Properties predicted by machine learning for materials that may not exist (not calculations)

## orthorhombic Re₃ZnMg₂Na₉N₁₁ [Ibam, orthorhombic], at a temperature of 300 K
ML-r2SCAN results
median mean free path of heat carriers: 27.8 nm